Approximate values: calculated results with some random noise added.

The highest transition-state energy among solute hops obtained with approximate r2SCAN meta-GGA for diffusion of titanium-site rhenium via titanium vacancies in C54 titanium disilicide (remark: In r2SCAN the search met a form with two or more host atoms on other elements' sites, 1.6 eV under the path's top) is 5.1 eV.
The approximate r2SCAN meta-GGA prediction for the highest transition-state energy among solute hops of diffusion of iridium-site copper via iridium vacancies in fcc iridium is 0.6 eV.
[approximate r2SCAN meta-GGA] The highest transition-state energy among solute hops for S migration by the vacancy mechanism in ZrN (Fm-3m, rock-salt, on N's site, paired with a vacancy of N) is 3.72 eV.
The highest transition-state energy among solute hops that approximate HSE06 hybrid DFT assigns to diffusion of oxygen-site sulfur via oxygen vacancies in rutile germanium oxide (net charge 0) is 2.27 eV.
The highest transition-state energy among solute hops that approximate r2SCAN meta-GGA assigns to diffusion of tellurium-site arsenic via tellurium vacancies in zinc-blende ZnTe (singly negative) is about 2.10 eV.
The approximate r2SCAN meta-GGA value of the highest transition-state energy among solute hops for diffusion of scandium-site titanium via scandium vacancies in bixbyite scandium(III) oxide (doubly negative) is about 2.7 eV.
We report the approximate HSE06 hybrid DFT highest transition-state energy among solute hops for Al migration by the vacancy mechanism in ZrO2 (P21/c, monoclinic, on Zr's site, paired with a vacancy of Zr, charge -5) (remark: The guest and the vacancy have formal charges of one sign, so they may repel, and be kept together only by the definition) as about 1.36 eV.
Evaluating the highest transition-state energy among solute hops for diffusion of boron-site magnesium via boron vacancies in zinc-blende boron nitride (net charge -4) (remark: The guest and the vacancy have formal charges of one sign, so they may repel, and be kept together only by the definition) with approximate HSE06 hybrid DFT gives about 0.38 eV.
Note on diffusion of carbon-site germanium via carbon vacancies in diamond-cubic carbon (doubly negative): highest transition-state energy among solute hops with approximate HSE06 hybrid DFT is about 8.35 eV.
What does approximate r2SCAN meta-GGA give for the highest transition-state energy among solute hops of C migration by the vacancy mechanism in SrTiO3 (I4/mcm, tetragonal, on O's site, paired with a vacancy of O, charge 0)? about 2.16 eV.
The highest transition-state energy among solute hops obtained with approximate r2SCAN meta-GGA for diffusion of titanium-site silicon via titanium vacancies in rutile titania (net charge -4) is 1.8 eV.
